Estimates from a network trained on simulations for known or invented materials

SiGe (96.875% Ge)/SiGe (37.5% Ge) on Si0.875Ge0.125(001) by ML-HSE06 + SOC (remark: this method failed a lab check) -> CBO (second layer − the first layer) -0.24 eV
Gd12AuNb3O28(101) surface [P2] by ML-r²SCAN -> surface energy 0.97 J m⁻²
ZrS2 monolayer supported on Cu(111) by ML-r2SCAN+rVV10 -> unrelaxed interfacial cleavage energy 1.16 J m⁻²
non-crystalline Bi65N35 by ML-r²SCAN (remark: a learned potential made the glass) -> dens. 7.91 g/cm3
NaTa0.75Sb0.25O3/CaSnO3 on LaAlO3(001) by an ML model of a dielectric-dependent hybrid + SOC (remark: this method failed a lab check) -> CBO (second layer − the first layer) 0.34 eV
non-crystalline Sr0.42Si0.36Ta0.22O1.358N0.221 by an ML model of a learned potential -> dens. 4.73 g/cm3
Sc12Co2Ir5Au5 [P21] by ML-r²SCAN -> bulk modulus B 128 GPa
KAgZrS3 [Cmcm] by ML-HSE -> electronic dielectric constant 6.32